Estimates, from a fitted model

For each compound: ML-estimated rigidity modulus [GPa]; ML-estimated melting point [kelvin]; ML-estimated bulk modulus [GPa]; ML-estimated hardness [gigapascals]; ML-estimated enthalpy of formation ΔH_f [eV/at.]
Ti3Al0.45Ga0.55C2: 125 2400 160 6.9 -0.86
Sm2CaAl2O7: 109 2100 170 12.8 -3.65
GeTe0.8S1.2: 11.7 840 20 1.92 -0.30
CoTi4Sr3N8: 71 1900 140 11.2 -1.42
SiMgBiO (P63/mmc): 29.6 1200 61 3.94 -1.18
Sr(HO)2: 19.6 1000 32 2.54 -2.01
Ge0.85Sn0.15Te: 18.1 820 35 1.02 -0.23
TcNaS4: 10.8 840 23 1.48 -0.65